# Output of a DFT surrogate for materials that may not exist

| Formula | Method | Remark | Valence band offset of the film with respect to the substrate [eV] |
|---|---|---|---|
| cubic KBr (110) grown on tetragonal Sr$_4$As$_2$O (001) | ML-r²SCAN+rVV10 with HSE06 band edges | - | -3.3 |
| α-SrTa$_2$O$_6$ (100) grown on cubic Li$_3$Sb (110) | ML-r²SCAN+rVV10 with HSE06 band edges | - | -4.9 |
| F-43m InP(100) on R-3m Sb2Te3(0001) | ML-r²SCAN+rVV10 with HSE06 band edges | - | 0.1 |
| Fm-3m K2Se(110) on P3221 SiO2(10-11), fit 2 | ML-r²SCAN+rVV10 with HSE06 band edges | - | 4.0 |
| tetragonal CdZnTe$_2$ (001) [zincblende (100)] grown on hexagonal WS$_2$ (0001) | ML-r²SCAN+rVV10 with HSE06 band edges | - | 0.7 |
| orthorhombic SrZrO$_3$ (001) grown on trigonal Si$_3$N$_4$ (10$\bar{1}$0) | ML-r²SCAN+rVV10 with HSE06 band edges | - | -2.0 |
| tetragonal BPO$_4$ (100) grown on cubic Li$_2$S (110) | ML-r²SCAN+rVV10 with HSE06 band edges | - | -5.2 |
| rhombohedral NiCl$_2$ (0001) grown on monoclinic NiPS$_3$ (001) | ML-r²SCAN+rVV10 with HSE06 band edges | - | -1.4 |
| tetragonal Zr$_3$GeO$_8$ (001) grown on tetragonal TeO$_2$ (101) | ML-r²SCAN+rVV10 with HSE06 band edges | - | -1.1 |
| Pnma YF3(101) on R-3m Sb2Te2Se(0001) | ML-r²SCAN+rVV10 with HSE06 band edges | - | -6.1 |
| SiO$_2$ (100) (I$\bar{4}$2d) grown on cubic CaS (100) | ML-r²SCAN+rVV10 with HSE06 band edges | - | -2.8 |
| rhombohedral KErS$_2$ (10$\bar{1}$1) grown on orthorhombic AlInN$_2$ (100) [wurtzite (11-20)] | ML-r²SCAN+rVV10 with HSE06 band edges | 4f levels left out | -0.2 |
| perovskite GdGaO$_3$ (001) grown on rhombohedral ZnSnF$_6$ (01$\bar{1}$2) | ML-r²SCAN+rVV10 with HSE06 band edges | 4f levels left out | 2.4 |
| fluorite-type HgF$_2$ (110) grown on β-Ba$_2$TiO$_4$ (10$\bar{1}$) | ML-r²SCAN+rVV10 with HSE06 band edges | - | -1.3 |
| P-3m1 MgI2(0001) on P42/mnm SnO2(100) | ML-r²SCAN+rVV10 with HSE06 band edges | - | 2.3 |
| orthorhombic Ge$_2$ON$_2$ (110) grown on cubic ZnSe (110) | ML-r²SCAN+rVV10 with HSE06 band edges | - | -1.5 |
| tetragonal SrO$_2$ (001) grown on SiO$_2$ (001) (I$\bar{4}$2d), coincidence cell 3 | ML-r²SCAN+rVV10 with HSE06 band edges | - | 2.5 |
| hexagonal ZnO (11$\bar{2}$0) grown on tetragonal InGaAs$_2$ (100) [zincblende (110)] | ML-r²SCAN+rVV10 with HSE06 band edges | - | -2.0 |
| R-3m RbTmS2(10-11) on Fm-3m CaSe(100) | ML-r²SCAN+rVV10 with HSE06 band edges | 4f levels left out | -0.9 |
| orthorhombic SiSe$_2$ (010) grown on tetragonal CuAlSe$_2$ (101), coincidence cell 2 | ML-r²SCAN+rVV10 with HSE06 band edges | - | -0.9 |
| PbFCl-type BaHCl (001) grown on tetragonal BaO$_2$ (001) | ML-r²SCAN+rVV10 with HSE06 band edges | - | -0.2 |
| Cmc21 Ag2GeS3(100) on Pmn21 Cu2MgSiS4(010) | ML-r²SCAN+rVV10 with HSE06 band edges | - | -0.2 |
| orthorhombic Sr$_2$In$_2$O$_5$ (100) grown on hexagonal WSe$_2$ (0001) | ML-r²SCAN+rVV10 with HSE06 band edges | - | 0.1 |
| δ-ZnCl$_2$ (110) grown on orthorhombic RuP$_2$ (010) | ML-r²SCAN+rVV10 with HSE06 band edges | - | -2.4 |